Values estimated by a neural network for known or invented materials (not calculations):

At the ML-r2SCAN level, ScGa₅Ni₂Sn in Cmmm shows an energy of formation of -0.4 eV per atom.
At the ML-HSE06 level, amorphous Y₀.₅₅Al₀.₃₅Si₀.₁O₁.₅₅ (remark: a learned potential made the glass) shows an estimated gap with tail states of 5.2 eV.
According to ML-r2SCAN, Nb2Se3 on ZnTe(110) has an interface energy of 0.7 J/m².
At the ML-r2SCAN+U level, Mn₃Mo₈H₂O₂₈ in C2/m shows a bulk modulus of 43 GPa.
According to ML-r2SCAN, the (121) surface of Sr2CaIrO6 in I4/m has a surface energy of 1.2 J/m².
At the ML-r2SCAN level, a neutral beryllium-site vacancy in Be₃Se₂SO₁₂ in C222₁ (Be-rich) shows a defect formation energy of 9.2 eV.
At the ML-r2SCAN with HSE06 band edges level, TiSb2 on 3C-SiC(001) (remark: this method failed a lab check) shows an electron barrier of 0.3 eV.
According to ML-r2SCAN, CaIr₃B in P4mm has a shear modulus of 97 GPa.
According to ML-r2SCAN+rVV10 with HSE06 band edges, the cubic TiNiSn(110)/tetragonal K₂PdCl₄(201) heterojunction has a valence offset (film less substrate) of 2.1 eV.
According to ML-r2SCAN, Sr9Hf3O2 in P-3m1 has a shear modulus of 14 GPa.
According to ML-r2SCAN+U, Ca₆ScCr₃Si₆O₂₄ in C2/c has a hole mass of 13 m_e.
According to ML-r2SCAN, Fe₀.₈₄Co₀.₀₈P₀.₀₈ glass (remark: a learned potential made the glass) has a density of 7.5 g/cm³.